Surrogate-model predictions

formula & symmetry & system & method & migration barrier [eV] \\
\hline
BN & P63/mmc & Pd migration by the interstitial mechanism, hexagonal, charge +2 & ML-predicted HSE06 & 0.44 \\
scandia & Ia-3, no. 206 & interstitial Ge (Ge_{i}) diffusion, bixbyite, q = 0 & ML-predicted HSE06 & 1.16 \\
Al & Fm-3m & Cd migration by the vacancy mechanism, fcc, on Al's site, paired with a vacancy of Al & ML-estimated r2SCAN & 0.8 \\
zinc sulphide & F-43m, no. 216 & vacancy-mediated Br diffusion on the S sublattice, zinc-blende, q = +3 & ML-r2SCAN & 1.65 \\
germania & P42/mnm, no. 136 & interstitial Pd (Pd_{i}) diffusion, rutile, q = 0 & surrogate r2SCAN & 0.38 \\
lithium tantalate & R3c, no. 161 & interstitial Br (Br_{i}) diffusion, rhombohedral, q = -1 & ML-r2SCAN & 1.13 \\
zinc(II) selenide & - & interstitial Ni (Ni_{i}) diffusion, q = +2 & estimated r2SCAN & 0.51 \\
Y2O3 & Ia-3 & Ar migration by the interstitial mechanism, bixbyite, charge 0 & ML-estimated r2SCAN & 1.71 \\
silicon carbide & P63mc, no. 186 & interstitial As (As_{i}) diffusion, 4H, q = +3 & ML-estimated r2SCAN & 2.4 \\
zinc telluride & - & interstitial vanadium diffusion, q = +1 & surrogate HSE06 & 0.63 \\
titanium monocarbide & Fm-3m, no. 225 & vacancy-mediated Y diffusion on the C sublattice, rock-salt & estimated r2SCAN & 5.19 \\
tungsten diselenide & P63/mmc, no. 194 & interstitial Hf (Hf_{i}) diffusion, bulk 2H, q = +2 & ML-r2SCAN & 1.74 \\
hafnia & P21/c, no. 14 & interstitial Fe (Fe_{i}) diffusion, monoclinic, q = +1 & ML-r2SCAN & 2.89 \\
calcium fluoride & Fm-3m, no. 225 & interstitial As (As_{i}) diffusion, fluorite-type, q = -1 & estimated r2SCAN & 0.73 \\
YOF & R-3m & Pd migration by the interstitial mechanism, rhombohedral, charge +2 & estimated r2SCAN & 2.03 \\
hafnium orthosilicate & I41/amd, no. 141 & interstitial Te (Te_{i}) diffusion, zircon-type, q = +2 & ML-estimated r2SCAN & 0.67 \\